adamite-type Co<sub>2</sub>(PO<sub>4</sub>)(OH), 300 K by ML-r2SCAN+U -> isotope-pure lattice thermal conductivity (LTC) 4 W/m·K
Si<sub>20</sub>Te<sub>2</sub>F<sub>14</sub> (space group C2/m) by ML-r2SCAN+rVV10 -> estimated bandgap energy 1.1 eV
PbSnTe<sub>2</sub> (space group R-3m) by ML-r2SCAN meta-GGA -> high-frequency relative permittivity 31
ScPt<sub>5</sub>Ga<sub>4</sub> (space group P4/mmm) by ML-r2SCAN meta-GGA -> incompressibility 180 GPa
CrO<sub>2</sub>Cl<sub>2</sub> (space group P2<sub>1</sub>) by ML-HSE06 hybrid DFT -> high-frequency relative permittivity 3.0
Cr(110) on top of Cu<sub>2</sub>O(111) (cuprite structure) by ML-r2SCAN+rVV10 (remark: this method failed a lab check) -> reversible work per unit area to separate the interface into two free surfaces 3.2 J m⁻²
La<sub>2</sub>Co<sub>2</sub>SnC (space group Immm), (001) facet by ML-r2SCAN meta-GGA -> ΔE_H* (r2SCAN) -0.6 eV
glassy Ti<sub>0.51</sub>La<sub>0.33</sub>In<sub>0.09</sub>Si<sub>0.07</sub>O<sub>x</sub> by ML-r2SCAN meta-GGA (remark: a learned potential made the glass) -> static dielectric constant 23